Compound; Symmetry; Case; Method; Ionization potential (IP) [eV]
AgZnInS3(110) surface; Cm, #8; from the bulk band edges; ML-r2SCAN meta-GGA; 5.69
Ca2GeTe4(210) surface; Pnma, #62; from the bulk band edges; ML-r2SCAN+rVV10; 5.51
Zn5Te3Se2(1-21) surface; P1, #1; from the bulk band edges; ML-HSE06 hybrid DFT; 5.76
Ra3Cu2O5(001) surface; Immm, #71; from the bulk band edges; ML-r2SCAN meta-GGA; 2.17
Cu2FeO(As2O7); P21/c; (100) surface, from the bulk band edges; ML-r2SCAN+U; 6.66
SrWN3(012) surface; P1, #1; from the bulk band edges; ML-HSE06 hybrid DFT; 4.94
NbGa5Ni2O11(110) surface; Pnma, #62; from the bulk band edges; ML-r2SCAN meta-GGA; 4.34
SnS (stannous sulfide); Pnma, #62; (102) face, from the bulk band edges; ML-HSE06 hybrid DFT; 4.95